Within ML-r²SCAN+rVV10, a-SiTiZnOx (Si:Ti:Zn = 49:40:11) (remark: a learned potential made the glass) is found to have a density of 3.03 g/cm³.

Within ML-r²SCANh, BaLaGaTiO6 (space group #2) (remark: without LO-TO splitting) is found to have a top zone-centre optical mode of 773 cm-1.

Within ML-r²SCAN+rVV10 with HSE06 band edges, monolayer PtS2 on 1T-TaS2 (remark: this method failed a lab check) is found to have a barrier height ΦBn of 0.96 eV.

Within ML-r2SCAN, a (001)-oriented surface of CsLiOsH6 (space group #8) is found to have an ionization potential (IP) of 3.13 eV.

Within ML-HSE06 with spin–orbit coupling, the interface of In0.4375Ga0.5625As0.25P0.75 with In0.1875Al0.8125As0.5625Sb0.4375, pseudomorphic on GaAs(001) (remark: this method failed a lab check) is found to have a conduction band offset ΔEc (positive if lower in In0.4375Ga0.5625As0.25P0.75) of 0.01 eV.

Within ML-r²SCAN with HSE06 band edges, ScAs in contact with N-terminated diamond(001) (remark: this method failed a lab check) is found to have a barrier height ΦBn of 3.43 eV.

Ca2In3Sn3O12 (space group #199) was studied in ML-r2SCAN, where its B0 equals 136 GPa.

The (10-11) surface of CsBS2 (space group R-3c) was studied in ML-r2SCAN, where its ionization potential (IP) equals 5.02 eV.

α-FeSi2 in contact with 6H-SiC(000-1) was studied in ML-r²SCAN with HSE06 band edges (remark: this method failed a lab check), where its barrier height ΦBn equals 0.86 eV.

MgAg2GaF8 (space group #10) was studied in ML-r2SCAN, where its formation energy equals -2.40 eV/atom.

Within ML-r²SCAN+rVV10, C30H30N8O6 (space group #2) is found to have an effective mass of holes of 11.1 m_e.

HgMo2Te4 (space group #164) was studied in ML-r²SCAN+rVV10, where its estimated band gap equals 0.85 eV.

Mg12PbGe4C6Bi (space group #174) was studied in ML-r2SCAN, where its B0 equals 74 GPa.

Within an ML model of the study of a defect (r²SCAN+rVV10, against HSE06's band edges), C on Sn's site in MgSnAsP (space group I212121) (remark: further charges may be stable) is found to have an E_f(defect) at EF = (EV + EC)/2 for the most favorable chemical potentials of 2.73 eV.

Within ML-r²SCAN+rVV10, MgPr2Te4 (space group I-42m) (remark: without LO-TO splitting) is found to have a top zone-centre optical mode of 246 cm-1.

Within ML-r²SCAN+rVV10 with HSE06 band edges, Cc Cu2SiSe3(010) on R-3c LaAlO3(11-20) is found to have a valence band offset ΔEv (positive if lower in LaAlO3) of 3.67 eV.

Rb2Li3GaO4 (space group #14) was studied in ML-r2SCAN, where its CBM effective mass equals 0.45 m_e.

Mg3SbP (space group #185) was studied in ML-r²SCAN+rVV10, where its effective mass of holes equals 0.61 m_e.

Within ML-r2SCAN, a largely disordered MoTl electrode on Al2O3 (remark: a learned potential made the glass; this method failed a lab check) is found to have an effective metal work function of 3.96 eV.

NaYP2S6 (space group #2) was studied in ML-r²SCAN+rVV10, where its CBM effective mass equals 1.23 m_e.

The (100) surface of Zn3CdPd6Rh2Au4 (space group P21) was studied in ML-PBEsol, where its surface energy σ equals 1.39 J m-2.

A (114)-oriented surface of PdAu7Pt2 (space group #139) was studied in ML-r2SCAN, where its work function φ equals 5.34 eV.

Fm-3m CoSi2(110) on F-43m BP(100) was studied in ML-r²SCAN+rVV10 with HSE06 band edges (remark: this method failed a lab check), where its barrier height ΦBn equals 1.26 eV.

A V_Rh (q = 0) center in Y3Rh6Ge5 (space group #71) (Rh-rich) was studied in ML-r2SCAN, where its defect formation enthalpy ΔHf equals 1.65 eV.

Within ML-r²SCAN+rVV10 with HSE06 band edges, SnO monolayer on an Au(110) electrode (remark: this method failed a lab check) is found to have a barrier height ΦBn of 1.60 eV.

Within ML-r2SCAN, Co3Ni4Pd3Se2 (space group P63/m) is found to have an estimated band gap of 0.00 eV.

Within ML-r²SCAN+rVV10, bilayer PtSe (remark: this method failed a lab check) is found to have a W_sep of 0.582 J m-2.

Within ML-r²SCAN+rVV10 with HSE06 band edges, I on Te's site in MgTe (space group P63mc) (remark: further charges may be stable) is found to have an acceptor ionization energy (1−/0) of 3.28 eV.

Within ML-HSE06, a (001)-oriented surface of pseudo-hollandite TlCr5Se8 (from the bulk band edges) is found to have an ionization potential (IP) of 4.92 eV.

Within ML-r2SCAN, a Ba3V electrode on Al2O3, interfacial oxygen 4.5 nm⁻² (remark: a learned potential made the glass; this method failed a lab check) is found to have an effective metal work function of 3.04 eV.

ZrPtSn (space group F-43m) was studied in ML-r2SCAN, where its electronic contribution to the dielectric constant from r2SCAN equals 15.6.

a crystalline Ir3Tl electrode on HfSiO4 was studied in ML-r2SCAN (remark: a learned potential made the glass; this method failed a lab check), where its effective metal work function equals 4.89 eV.